Surrogate-model predictions

We ran surrogate r2SCAN+rVV10 on AgMg(110) on HfC(001) (rock salt structure) (remark: this method has passed no lab check, and failed one on pairs that react) and found that its work of separation is 1.69 J m-2.
When P63/mmc Ta3AlC2(0001) on P6/mmm SrPd5(0001) is calculated with surrogate r2SCAN+rVV10, the work of separation is 5.26 J m-2.